Learned estimates of DFT results for materials that may not exist (not calculations):

Within ML-HSE06, on the structure from r2SCAN+U, of the electrons alone, at long wavelengths, BaMgMn2O6 (#6) is found to have a refractive index of 2.18.

FrSrF3 (#221) was studied in ML-HSE06, where its refractive index equals 1.484.

Within ML-r2SCAN+rVV10 and HSE06, salesite copper(II) hydroxide iodate is found to have a refractive index of 1.96.

gallium iron oxide (#33) was studied in ML-r2SCAN+U and HSE06, where its refractive index equals 2.14.

phosphorus(V) nitride (#63) was studied in ML-r2SCAN, where its refractive index equals 2.01.

H20C34BrN2ClO8 (R3m) was studied in ML-HSE06, where its refractive index equals 1.75.

Within ML-r2SCAN, GeSiB5 (#5) is found to have a refractive index of 3.15.

caesium selenate (#62) was studied in ML-r2SCAN, where its refractive index equals 1.596.

Within ML-r2SCAN, Ag2GaBSe4 (#82) is found to have a refractive index of 2.82.

Within ML-HSE06, In3CoO6 (R-3) is found to have a refractive index of 2.13.

Within ML-HSE06, La2Ti2O5Se2 (#139) is found to have a refractive index of 2.47.

Ca3Sn2O4N2 (I4/mmm) was studied in ML-r2SCAN+rVV10 and HSE06, where its refractive index equals 2.08.

GdSc(BO3)2 (P-1) was studied in ML-r2SCAN, of the electrons alone, at long wavelengths, where its refractive index equals 1.90.

Within ML-r2SCAN, BaFe2(P2O7)2 (P-1) is found to have a refractive index of 1.77.

LaGe2BiSe8 (#8) was studied in ML-HSE06, where its refractive index equals 2.87.

Within ML-r2SCAN+U and HSE06, FeZr3H15 (#167) is found to have a refractive index of 2.86.

MgCu2S2 (#62) was studied in ML-r2SCAN, where its refractive index equals 2.79.

Within ML-HSE06, Sr3Ce4BO9F7 (Cmmm) is found to have a refractive index of 1.80.

RbS3 (#140) was studied in ML-HSE06, where its refractive index equals 1.94.

BaCo2(AsO4)2 (R-3) was studied in ML-HSE06, where its refractive index equals 1.82.

Within ML-r2SCAN, of the electrons alone, at long wavelengths, Ca2Zr7O16 (#148) is found to have a refractive index of 2.11.

Na4CN7O24 (#4) was studied in ML-HSE06, where its refractive index equals 1.494.

Within ML-r2SCAN, lithium tetrachlorogallate (#112) is found to have a refractive index of 1.610.

RbLaS2 (#166) was studied in ML-r2SCAN+rVV10 and HSE06, where its refractive index equals 2.06.